Estimated by a model fitted to DFT

## P6_3/mmc Pr(0001) on top of I4/mmm Bi2O2Se(112)
estimated r2SCAN+rVV10 results
remark: this method failed a lab check: work of separation
W_sep: 2.39 J/m^2

## P-1 HfZrO4(001) [baddeleyite (001)] on top of R-3c InF3(10-14)
estimated r2SCAN+rVV10 results
W_sep: 1.89 J/m^2

## R3m GeTe(11-20) on Cmcm DyCl3(001)
estimated r2SCAN+rVV10 results
W_sep: 0.17 J/m^2

## Cmcm AgCuS(100) on top of P6_3mc CdS(10-10)
estimated r2SCAN+rVV10 results
W_sep: 0.68 J/m^2

## C2/m TiO(20-1) on top of P6_3/mmc AuSn(0001)
estimated r2SCAN+rVV10 results
W_sep: 2.5 J/m^2

## I4/mcm TiSb2(110) on top of Cmcm FeAl6(001)
estimated r2SCAN+rVV10 results
W_sep: 2.05 J/m^2

## Fm-3m TiC(100) on top of Im-3m V(110)
estimated r2SCAN+rVV10 results
W_sep: 4.39 J/m^2

## C2/m Nb6C5(11-1) on top of F-43m ZnTe(110)
estimated r2SCAN+rVV10 results
remark: this method failed a lab check: work of separation
W_sep: 1.67 J/m^2

## Pm-3m TiIr3(100) on I41/amd NbBO4(110)
estimated r2SCAN+rVV10 results
remark: this method failed a lab check: work of separation
W_sep: 2.5 J/m^2

## Pm-3m TmTl(100) on top of Cmcm YSi(010)
estimated r2SCAN+rVV10 results
W_sep: 2.14 J/m^2

## P4/mmm MnPt(001) on Fm-3m Rh(110)
estimated r2SCAN+rVV10 results
W_sep: 4.85 J/m^2

## P-31m SrSb2O6(10-12) on F-43m ZnS(110)
estimated r2SCAN+rVV10 results
W_sep: 0.85 J/m^2

## P-6m2 ZrTe(10-11) on F-43m AlSb(110)
estimated r2SCAN+rVV10 results
remark: this method failed a lab check: work of separation
W_sep: 1.43 J/m^2

## Pnnm CaBr2(100) on I4/mmm Ba2ZnN2(101)
estimated r2SCAN+rVV10 results
W_sep: 0.32 J/m^2

## Im-3m Fe(110) on top of Pm-3m NbIr3(111)
estimated r2SCAN+rVV10 results
W_sep: 5.3 J/m^2

## B-terminated VB2(0001) with a Sr(001) overlayer
estimated r2SCAN+rVV10 results
remark: this method has passed no lab check, and failed one on pairs that react
W_sep: 2.61 J/m^2

## I-4 Zr3Te(110) on Fm-3m PrH2(110)
estimated r2SCAN+rVV10 results
W_sep: 2.05 J/m^2

## Fm-3m TiN(100) on P-6m2 NbN(10-11)
estimated r2SCAN+rVV10 results
W_sep: 2.63 J/m^2

## Pm-3m MgAg(110) on Pnma HfSi(001)
estimated r2SCAN+rVV10 results
W_sep: 2.2 J/m^2

## Cmcm NiB(010) on R-3m TlSbTe2(10-14)
estimated r2SCAN+rVV10 results
remark: this method failed a lab check: work of separation
W_sep: 1.11 J/m^2

## Fm-3m Pd(111) on top of P2_13 CoSi(111)
estimated r2SCAN+rVV10 results
W_sep: 4.02 J/m^2

## P-6m2 NbN(10-11) on P-3m1 SnS2(0001)
estimated r2SCAN+rVV10 results
remark: this method failed a lab check: work of separation
W_sep: 2.91 J/m^2

## F-43m ScNiSb(110) on P4/nmm BaZrN2(001)
estimated r2SCAN+rVV10 results
W_sep: 1.2 J/m^2

## Fm-3m GeTe(100) on top of I4/mcm SrS2(112)
estimated r2SCAN+rVV10 results
W_sep: 0.56 J/m^2

## C2/c NdB3O6(10-1) on top of F-43m AlAs(100)
estimated r2SCAN+rVV10 results
W_sep: 0.86 J/m^2

## P6_3/m Sr3GaN3(0001) on top of P6_3mc ZnS(10-10)
estimated r2SCAN+rVV10 results
W_sep: 0.97 J/m^2

## P4/nmm ZrSiS(001) on top of P-3m1 Ge2Sb2Te5(0001)
estimated r2SCAN+rVV10 results
remark: this method failed a lab check: work of separation
W_sep: 0.33 J/m^2

## P6_3/mmc PtSb(10-11) on top of Fm-3m Fe3Al(100)
estimated r2SCAN+rVV10 results
W_sep: 3.68 J/m^2

## P-3m1 SrMg2Sb2(0001) on top of Fm-3m GeTe(111)
estimated r2SCAN+rVV10 results
W_sep: 0.54 J/m^2

## C2/m NbSb2(20-1) on top of R-3m GeSb2Te4(0001)
estimated r2SCAN+rVV10 results
remark: this method failed a lab check: work of separation
W_sep: 0.38 J/m^2

## Pnma PtGe(101) on top of Pnma Sb2S3(101)
estimated r2SCAN+rVV10 results
remark: this method failed a lab check: work of separation
W_sep: 0.98 J/m^2

## Fm-3m PbTe(110) on top of P6_3mc BeO(0001)B
estimated r2SCAN+rVV10 results
W_sep: 0.59 J/m^2